Estimates, from a fitted model

# ML-estimated average volume per atom [Å³ per atom]; ML-estimated thermal conductivity k [W/m·K]; ML-estimated isotropic shear modulus [GPa]; ML-estimated highest phonon frequency [meV]; ML-estimated enthalpy of formation from the elements [eV/atom]
O7Rb3Si2Tb = 16.74 1.44 34.4 122 -2.99
SrHo2ZnO5 = 13.17 2.07 71 83.6 -3.29
BaCeCuSe3 = 27.0 0.98 23.8 25.4 -1.81
K2TeSe4 = 31.4 0.71 9.7 30.2 -0.67
MgAl2Se4 = 23.8 2.54 22.5 53.5 -1.24
ClGaO4W = 16.37 2.57 28.2 120 -2.03
Be3V2H4O10 = 9.97 3.80 33.0 300 -2.16
LuNi3 = 13.90 19.2 63 33.8 -0.41